Estimated by a model fitted to DFT

ML-predicted HSE06 gives a lithium–aluminum defect pair ($\mathrm{Li_{Si}}$–$\mathrm{Al_{Si}}$) in beta-silicon nitride (P6$_{3}$/m, no. 176) a binding energy E$_{b}$ ($\mathrm{Al_{Si}}^{×}$ + $\mathrm{Li_{Si}}^{×}$ -> ($\mathrm{Al_{Si}}$–$\mathrm{Li_{Si}}$)$^{×}$, positive means attraction) of 0.72 eV.
ML-estimated HSE06 predicts that a niobium–iron defect pair ($\mathrm{Nb_{Hf}}$–$\mathrm{Fe_{Hf}}$) in monoclinic hafnia has a binding energy E$_{b}$ (neutral pair from neutral constituents, positive means attraction) of 2.94 eV.
estimated HSE06 predicts that a hafnium–carbon defect pair ($\mathrm{Hf_{Ga}}$–$\mathrm{C_{Ga}}$) in wurtzite gallium(III) nitride has a binding energy E$_{b}$ (neutral pair from neutral constituents, positive means attraction) of 0.73 eV.
estimated HSE06 predicts that a vacancy–yttrium defect pair ($\mathrm{V_{C}}$–$\mathrm{Y_{Si}}$) in 3C-silicon carbide (F$\bar{4}$3m, no. 216) has a binding energy E$_{b}$ ($\mathrm{Y_{Si}}$′ + $\mathrm{V_{C}}^{•}$ -> ($\mathrm{Y_{Si}}$–$\mathrm{V_{C}}$)$^{×}$, positive means attraction) of 3.17 eV.
surrogate HSE06 predicts that a copper–palladium defect pair ($\mathrm{Cu_{i}}$–$\mathrm{Pd_{Si}}$) in c-silicon has a binding energy E$_{b}$ ($\mathrm{Pd_{Si}}$′ + $\mathrm{Cu_{i}}^{×}$ -> ($\mathrm{Pd_{Si}}$–$\mathrm{Cu_{i}}$)′, positive means attraction) of 1.05 eV.
ML-HSE06 predicts that La on Hf's site next to Zr on Hf's site in HfZrO4 (Pc) (an ordered alloy) has a binding energy E$_{b}$ ($\mathrm{La_{Hf}}^{×}$ + $\mathrm{Zr_{Hf}}^{×}$ -> ($\mathrm{La_{Hf}}$–$\mathrm{Zr_{Hf}}$)$^{×}$, positive means attraction) of 0.05 eV.
estimated HSE06 gives a B substitutional on Zn paired with a missing In atom in monoclinic Ga1 In1 O4 Zn1 (P2/m) (chemically ordered alloy) a binding energy E$_{b}$ ($\mathrm{B_{Zn}}^{•}$ + $\mathrm{V_{In}}$′′ -> ($\mathrm{B_{Zn}}$–$\mathrm{V_{In}}$)′, positive means attraction) of 1.1 eV.
ML-estimated HSE06 gives a zirconium–iron defect pair ($\mathrm{Zr_{Al}}$–$\mathrm{Fe_{Al}}$) in wurtzite aluminum nitride (P6$_{3}$mc, no. 186) a binding energy E$_{b}$ (Fermi level in the middle of the gap, positive means attraction) of 0.29 eV.